Approximate values from a learned model for real and hypothetical materials (not calculations)

[ML-r2SCAN+rVV10] Ru(0001)/Ta₂Si(101) interface (remark: this method failed a lab check): work of separation W_sep = 5.18 J/m^2
[ML-HSE06] WO3 (P21/c), Sb on W's site (remark: further charges may be stable): acceptor level (-1/0) above E_v = 0.83 eV
[ML-r2SCAN with HSE06 band edges] K₄Gd₄ZnHg₃Se₁₂ (Cmcm, orthorhombic), Kᵢ, in the growth that favours it most (remark: further charges may be stable): E_form (E_F at midgap) = 1.27 eV
[ML-r2SCAN] barium metavanadate (BaV₂O₆) (P2₁/c, monoclinic): high-frequency relative permittivity = 5.20
[ML-r2SCAN] Hg2W2O7 (P-1): B_0 = 52 GPa
[ML-r2SCAN+rVV10] La8SiNi3Bi10 (P42/mnm), (111) surface: work function Φ = 3.68 eV
[ML-DD-RSH-CAM with spin-orbit coupling] C10H18MgN12O6 (P-1): estimated energy gap = 7.05 eV
[ML-r2SCAN] melt-quenched amorphous Y-Ti-Bi-O (cation ratio Y:Ti:Bi = 36:36:28) (remark: a learned potential made the glass): zero-frequency dielectric constant = 24.3
[ML-r2SCAN] NiTaNbO₆ (P3̄1c, trigonal): effective mass of a hole (m*_h) = 3.2 m_0
[ML-HSE06] Zn5Ge5Sb4As6 (Pm), (10-3) surface, from the bulk band edges: ionization potential = 4.75 eV
[ML-r2SCAN] WRhZn₄ (F4̄3m, cubic): rigidity modulus = 92 GPa
[ML-r2SCAN with HSE06 band edges] ZrZn₂ in contact with AlSb(110) (remark: this method failed a lab check): φ_Bn = 0.85 eV
[ML-r2SCAN+rVV10] Ir(001)/NaF(001) interface (remark: this method failed a lab check): work of separation W_sep = 0.45 J/m^2
[ML-HSE06 with spin–orbit coupling] interface of Si₁₋ₓGeₓ (x = 0.75) with AlAs (substrate: Ge(001)) (remark: this method failed a lab check): conduction band discontinuity ΔE_c (positive if higher in AlAs) = 0.00 eV
[ML-r2SCAN] ordered Zr₀.₆Ti₀.₄ (C2/c, monoclinic): B_0 = 97 GPa
[ML-r2SCAN] Sc24Al7PbN8 (I4mm), Al and Sc on each other's sites, charge: 0: formation energy of a close antisite pair = 1.97 eV